| Formula | Symmetry | System | Functional | Ionization energy [eV] |
|---|---|---|---|---|
| (100)-oriented CdGeN₂ surface | Pna2₁, #33 | - | ML-r²SCAN | 5.34 |
| Ca(HSO4)2 | P-1 | (103) surface | ML-r²SCAN+rVV10 | 7.92 |
| (010)-oriented Li₂HfTeO₆ surface | Pnn2, #34 | - | ML-r²SCAN | 7.08 |
| In4As2Se3 | Cc | (001) surface | ML-r²SCAN+rVV10 | 5.57 |
| (110)-oriented ZrSiS₄ surface | Cmc2₁, #36 | - | ML-r²SCAN+D4 | 6.09 |
| (102)-oriented BeHgCd₂S₄ surface | I-42m, #121 | - | ML-r²SCAN | 6.27 |
| (120)-oriented KScSiO₄ surface | Pnma, #62 | - | ML-r²SCAN | 5.44 |
| (111)-oriented Rb₂NaInBr₆ surface | Fm-3m, #225 | - | ML-r²SCAN | 5.98 |